According to ML-r²SCAN+rVV10, Fm-3m NaCl(100) on R-3m SrZrN2(10-14) has a d$_{min}$ (film–substrate) of 2.60 Å. According to ML-r²SCAN+rVV10, trigonal CaMg$_{2}$As$_{2}$ (0001) with a tetragonal Ti$_{5}$Si$_{4}$ (101) overlayer has a d$_{min}$ (film–substrate) of 2.52 Å.